Approximate values from a learned model for known or invented materials.

When Ba$_{2}$Cu$_{2}$LuF$_{12}$ in P$\bar{1}$, No. 2 is calculated with ML-r2SCAN meta-GGA, the VB1–VB2 splitting in the spin channel of the VBM is 0.648 eV. We ran ML-r2SCAN+rVV10 on C28H24MnN18 in P-1 and found that its VB1–VB2 splitting in the spin channel of the VBM is 0.237 eV. When Ba5Ho8Ni4O21 in I4/m is calculated with ML-r2SCAN+U, the VB1–VB2 splitting in the spin channel of the VBM is 0.029 eV. When Na2Al2H2IrI8F6 in C2/m, no. 12 is calculated with ML-r2SCAN meta-GGA, the VB1–VB2 splitting in the spin channel of the VBM is 0.087 eV. When Sn2Mg2MnF10 in C2/m is calculated with ML-r2SCAN+U, the VB1–VB2 splitting in the spin channel of the VBM is 0.161 eV. When CsCuInCl$_{6}$ in C2, No. 5 is calculated with ML-r2SCAN+rVV10, the VB1–VB2 splitting in the spin channel of the VBM is 0.326 eV. When ZnMn$_{3}$TeO$_{10}$ in P4$_{2}$nm, No. 102 is calculated with ML-r2SCAN+U, the VB1–VB2 splitting in the spin channel of the VBM is 0.074 eV. When Ba$_{5}$NaFeRhO$_{11}$ in C2/c, No. 15 is calculated with ML-r2SCAN meta-GGA, the VB1–VB2 splitting in the spin channel of the VBM is 0.003 eV. When Mn$_{2}$VAsO$_{6}$ in P2$_{1}$/c, No. 14 is calculated with ML-r2SCAN+U, the VB1–VB2 splitting in the spin channel of the VBM is 0.000 eV. When MgNi$_{3}$(P$_{2}$O$_{7}$)$_{2}$ in P2$_{1}$/c, No. 14 is calculated with ML-r2SCAN+U, the VB1–VB2 splitting in the spin channel of the VBM is 0.001 eV. We ran ML-r2SCAN+U on CoO2 in I-42d and found that its VB1–VB2 splitting in the spin channel of the VBM is 0.082 eV. We ran ML-r2SCAN meta-GGA on Gd3ZnInS7 in P63 and found that its VB1–VB2 splitting in the spin channel of the VBM is 0.008 eV. We ran ML-r2SCAN+U on KGdCo4MoO10 in P-1, no. 2 and found that its VB1–VB2 splitting in the spin channel of the VBM is 0.061 eV. We ran ML-r2SCAN+U+rVV10 on nickel hydrazinium sulfate (Ni(N$_{2}$H$_{5}$)$_{2}$(SO$_{4}$)$_{2}$) in P$\bar{1}$, No. 2 and found that its VB1–VB2 splitting in the spin channel of the VBM is 0.176 eV. When BaMnO2Br in Cmcm is calculated with ML-r2SCAN+U, the VB1–VB2 splitting in the spin channel of the VBM is 0.056 eV. We ran ML-r2SCAN+U on Sr$_{3}$Co(SeO$_{3}$)$_{4}$ in I4$_{1}$/a, No. 88 and found that its VB1–VB2 splitting in the spin channel of the VBM is 0.010 eV. When Zn4Co3CrO10 in P21/c is calculated with ML-r2SCAN+U, the VB1–VB2 splitting in the spin channel of the VBM is 0.011 eV. We ran ML-r2SCAN+U on NaSc4VSi2O16 in P21/c, no. 14 and found that its VB1–VB2 splitting in the spin channel of the VBM is 0.005 eV. We ran ML-r2SCAN meta-GGA on CsSmMo$_{2}$O$_{8}$ in P2/c, No. 13 and found that its VB1–VB2 splitting in the spin channel of the VBM is 0.008 eV. We ran ML-r2SCAN+U+rVV10 on Mn$_{3}$Nb$_{3}$V$_{5}$Co$_{3}$O$_{28}$ in P$\bar{1}$, No. 2 and found that its VB1–VB2 splitting in the spin channel of the VBM is 0.077 eV. We ran ML-r2SCAN+U on Ag2CoFeF6 in P-1 and found that its VB1–VB2 splitting in the spin channel of the VBM is 0.529 eV. We ran ML-r2SCAN+U on Tl$_{2}$MnU$_{3}$O$_{11}$ in R$\bar{3}$c, No. 167 and found that its VB1–VB2 splitting in the spin channel of the VBM is 0.039 eV. When Cs$_{2}$Y$_{2}$PuS$_{6}$ in C2/m, No. 12 is calculated with ML-r2SCAN+rVV10, the VB1–VB2 splitting in the spin channel of the VBM is 0.033 eV. We ran ML-r2SCAN+rVV10 on Ge$_{24}$H$_{22}$CuS$_{4}$O$_{4}$ in P$\bar{1}$, No. 2 and found that its VB1–VB2 splitting in the spin channel of the VBM is 0.188 eV.